Estimates, from a fitted model

# ML-estimated band gap [eV]; ML-estimated point of fusion [kelvin]; ML-estimated thermal conductivity [W/(cm K)]; ML-estimated Debye temperature [K]
B2BrIO2: 4.73, 558, 0.0317, 178
BaDyCu₀.₉₇Na₀.₀₃S₃: 2.34, 1602, 0.0125, 270
RbNb₃Te₁.₆W₀.₄O₁₂: 3.36, 1323, 0.0129, 330
Sr0.85Ca0.15MnO4: 1.01, 1231, 0.0212, 344
NbGeSe4: 1.01, 1194, 0.0173, 219
Pr₂(CN₂)₃: 3.65, 1328, 0.0408, 374
GdV₀.₈₈Nb₀.₁₂O₄: 3.70, 1973, 0.067, 399
Na₃SrSnBP₄: 1.67, 1117, 0.0163, 275
Tl₃BiSe₃: 0.95, 698, 0.00312, 111
Lu₀.₁₆Co₀.₈₄VO₄: 1.65, 1522, 0.0407, 462
Ga3Ag5SnPdO10: 1.98, 1303, 0.0205, 308
Ba₃Co₂As₄O₁₆: 2.93, 1434, 0.0193, 328
Cd0.9Hg0.1Te: 1.11, 1231, 0.0160, 156
K0.99Ag0.01AuI4O12: 2.59, 653, 0.0107, 206
CsInSe₀.₀₃S₁.₉₇: 3.32, 1197, 0.0105, 169
Ho₂Se₃: 2.01, 1940, 0.0198, 228